{"formula": "hexagonal Zr₅Ga₄ (101̄0)", "sg": "#193", "xc": "ML-RPBE", "adsorption energy of H by RPBE [eV]": -1.1}
{"formula": "trigonal ScTi₂N₃ (101̄2)", "sg": "#164", "xc": "ML-RPBE", "adsorption energy of H by RPBE [eV]": 0.2}
{"formula": "tetragonal Hf₂CuGe₂ (211)", "sg": "#127", "xc": "ML-DFT-r2SCAN", "adsorption energy of CO by r2SCAN [eV]": -2.1}
{"formula": "OsAl2", "sg": "Immm", "case": "(101) surface", "xc": "ML-RPBE", "adsorption energy of N by RPBE [eV]": -0.4}
{"formula": "Co6CuPt2", "sg": "Pnnm", "case": "(101) surface", "xc": "an ML model of the study of adsorption in HSE06+D4 (starting from r2SCAN+rVV10's structures)", "adsorption energy of S by HSE06+D4 [eV]": -2.1}
{"formula": "SrTh31", "sg": "Pm-3m", "case": "(110) surface", "xc": "ML-DFT-r2SCAN", "adsorption energy of H by r2SCAN [eV]": -0.9}
{"formula": "hexagonal Ti₆ZnGa (0001)", "sg": "#187", "xc": "ML-RPBE", "adsorption energy of H by RPBE [eV]": -1.1}
{"formula": "ScPd5Au6", "sg": "P-31m", "case": "(0001) surface", "xc": "ML-DFT-r2SCAN", "adsorption energy of H by r2SCAN [eV]": -0.1}